Machine-learned estimates follow: all values approximate what the named method would give, and none is a calculation or measurement. Some random noise has been added.

Going by ML-estimated HSE06, the pair binding energy for neutral defects (positive means attraction) for Se on N's site next to interstitial B in BN (F-43m) should be -0.50 eV.
[ML-estimated HSE06] The incremental binding energy (separate cluster and interstitial minus the combined complex, all neutral) for diamond-cubic germanium (Fd-3m, #227) containing nitrogen at an interstitial site attached to a complex of one vacancy and two Ga on adjoining lattice sites is 4.1 eV.
Based on ML-estimated r2SCAN, the interfacial dopant segregation energy for one phosphorus atom in place of a host Si atom located at the Si(100)/Ta$_{2}$Co (relaxed from COD 1524529) boundary (remark: an idealized interface) is estimated at about -0.91 eV.
Modelling the interface between Tl(0001) and lithium niobate-structured LiTaO$_{3}$(10-10) containing an amount of hydrogen equivalent to 2.00 ML (remark: this method failed a lab check: a work of adhesion's change between two substrates) with ML-estimated r2SCAN+rVV10, one finds that the work of separation is 0.31 J/m².
ML-estimated r2SCAN segregation energy (minimum dopant energy over interface sites minus its energy within the semiconductor) for the Be_Ge substitutional defect at the interface between Rh and Ge(110) (remark: an idealized interface): about -0.94 eV.
At the ML-estimated HSE06 level, the binding energy Eb (neutral defects, positive means attraction) for In on Si's site next to Na on Ge's site in zinc-blende SiGe (F-43m, an ordered alloy) is 0.9 eV.
System: the complex formed by substitutional fluorine on the nitrogen site and substitutional palladium on the boron site in h-BN; functional: ML-estimated HSE06; binding energy for neutral defects (> 0 is attractive): 5.1 eV.
For the relaxed work of separation (cost per unit area of detaching the film, with the impurity on the more favourable face) of the Ir(111)/ZrO$_{2}$(-111) (baddeleyite type) stack with magnesium at a coverage of 0.29 ML between the layers (remark: this method failed a lab check: a work of adhesion's change between two substrates), ML-estimated r2SCAN+rVV10 yields 1.6 J/m².
Modelling a Pt–P defect pair (PtGe–PSi) in zinc-blende Si₀.₅Ge₀.₅ (F-43m, ordered alloy) with ML-estimated HSE06, one finds that the association energy for neutral defects (positive = bound) is about 1.8 eV.
Using ML-estimated r2SCAN, we find that the work of separation for Au(111) in contact with rock salt-structured SrO(001) across an interface containing 7.6 atoms of chromium per square nanometre (remark: not checked against measurements) is about 1.15 J/m².
Turning to interstitial chromium added to a dopant-vacancy complex of composition PV in diamond cubic Si (remark: all defects neutral), the ML-estimated HSE06 interstitial-to-cluster binding energy amounts to 3.15 eV.
The ML-estimated r2SCAN prediction for the interface segregation energy of an interface between Mo (bcc) and Ge(100) containing arsenic at a site normally held by Ge (remark: an idealized interface) is -1.3 eV.
If you need the binding energy Eb (neutral pair from neutral constituents, positive means attraction) for Sr on Zr's site next to interstitial Co in monoclinic ZrO2 (P21/c), ML-estimated HSE06 gives 5.0 eV.
For Rh(111) on orthorhombic perovskite-structured SrHfO$_{3}$(001) with 9.6 atoms of nitrogen per square nanometre trapped beneath the film (remark: this method failed a lab check: a work of adhesion's change between two substrates), we find the ML-estimated r2SCAN+rVV10 work of separation to be 0.72 J/m².
Checked the ML-estimated r2SCAN relaxed separation work (lower of the values for leaving the impurity on the film or on the substrate) for the Bi(0001)/Al-terminated 211 MAX-structured Nb$_{2}$AlC(0001) interface after the addition of an amount of carbon equivalent to 0.43 ML (remark: not checked against measurements) and got about 0.4 J/m².
When Bi on N's site next to interstitial Zr in wurtzite GaN (P63mc) is treated with ML-estimated HSE06, the association energy (energy cost of separating the pair) for neutral defects is 0.24 eV.
